Estimated by a model fitted to DFT

compound & space group & case & theory & Eb (isolated defects minus complex) for N_O^{+} + Y_Zr^{-} -> (N_O-Y_Zr)^{0} [eV] \\
\hline
monoclinic ZrHfO4 & Pc & substitutional Y impurity at the Zr site next to a substitutional N impurity at the O site (Y_Zr–N_O), ordered alloy & estimated hybrid DFT (HSE06) & 0.23 \\